Machine-learning estimates for real and hypothetical materials.

Calculations on the (0001) face of Al$_{2}$CuNaN$_{4}$ [No. 187] (from the bulk band edges) with ML-r²SCAN yield an ionization potential (IP) of 1.72 eV.

Calculations on the (001) face of CdAg$_{2}$GeSe$_{4}$ [No. 121] (from the bulk band edges) with ML-HSE06 yield an ionization potential (IP) of 5.42 eV.

With ML-r²SCAN, we obtain for the (001) face of Ga$_{5}$Lu$_{3}$S$_{12}$ [No. 11] (from the bulk band edges) an ionization potential (IP) of 6.60 eV.

With ML-r²SCAN, we obtain for the (11-23) face of GaInTeO$_{6}$ [No. 163] (from the bulk band edges) an ionization potential (IP) of 8.12 eV.

Calculations on the (201) face of Ag$_{2}$SiSeS$_{2}$ [No. 36] (from the bulk band edges) with ML-HSE06 yield an ionization potential (IP) of 6.31 eV.

With ML-HSE06, we obtain for the (11-1) face of B-type Sm$_{2}$O$_{3}$ (from the bulk band edges) (remark: 4f levels left out) an ionization potential (IP) of 6.68 eV.

With ML-HSE06, we obtain for the (001) face of C$_{3}$H$_{6}$N$_{2}$O [No. 88] (from the bulk band edges) an ionization potential (IP) of 6.98 eV.

With ML-r²SCAN, we obtain for the (21-30) face of BiF$_{3}$ [No. 191] (from the bulk band edges) an ionization potential (IP) of 7.92 eV.

With ML-r²SCAN+rVV10, we obtain for the (110) surface of Ca2TeSe [I-42d] (from the bulk band edges) an ionization potential (IP) of 5.58 eV.

With ML-HSE06, we obtain for the (210) face of Zr$_{3}$N$_{4}$ [No. 220] (from the bulk band edges) an ionization potential (IP) of 3.84 eV.

With ML-r²SCAN, we obtain for the (10-11) surface of CaAgP [P63/mmc] (from the bulk band edges) an ionization potential (IP) of 2.36 eV.

With ML-r²SCAN, we obtain for the (100) face of In$_{6}$BeF$_{8}$ [No. 216] (from the bulk band edges) an ionization potential (IP) of 4.85 eV.